Machine-learning estimates for known or invented materials

When the niobium–platinum anti-site defect pair in PtNb (P-3m1) (charge: 0) is calculated with ML-DFT (r2SCAN), the E_f (close antisite pair) is 1.40 eV.
We ran ML-r²SCAN+rVV10 on Rh(001) on ZrO2(101) (tetragonal zirconia structure) (remark: this method failed a lab check) and found that its ideal work of separation (W_sep) is 1.71 J m⁻².
When a Cl atom occupying an O lattice site in Sr₆CaHf(BO₃)₆ (R-3) (in the growth that favours it most) is calculated with ML-r²SCAN with HSE06 band edges (remark: further charges may be stable), the ΔHf (EF = E_VBM + Eg/2) is 1.71 eV.
When the Sr(0001)/ThO₂(111) interface is calculated with ML-r²SCAN+rVV10 (remark: this method failed a lab check), the separation work is 0.59 J m⁻².